a-S0.44Ge0.32Si0.19Te0.05
functional: ML-r2SCAN+rVV10
remark: a learned potential made the glass
gravimetric density: 3.12 g/cm³